Estimates, from a fitted model

Columns: ML-estimated band gap [electron volts]; ML-estimated Debye θ [kelvins]
Cs₂Ge₂Pb₂O₇: 3.83, 210
BiMnAsO₅: 2.67, 310
AgBi(TaO₃)₂: 2.76, 330
HfHN: 2.51, 460
InAg(MoO₄)₂ (P2/c, no. 13): 2.56, 310
Ba₃P₂Se₈: 2.26, 190
Gd₄Pt₄BrNO₁₅: 1.93, 310
C2/m V2PS4: 0.66, 370